Output of a DFT surrogate

With ML-r2SCAN, we obtain for the osmium niobium antimonide Os2NbSb in Fm-3m a bulk modulus of 251 GPa.

With ML-r2SCAN, we obtain for the calcium sodium zirconium fluoride CaNa2ZrF8 in R-3 a predicted band gap of 7.11 eV.

With ML-r2SCAN, we obtain for NbRb5O4F2 in Amm2 (temp. 300 K) an isotopically pure lattice thermal conductivity of 0.64 W/(m K).

Calculations on Pd2HgSn2Cu2Se9 in P212121 with ML-r²SCAN+rVV10 yield a shear modulus of 19.0 GPa.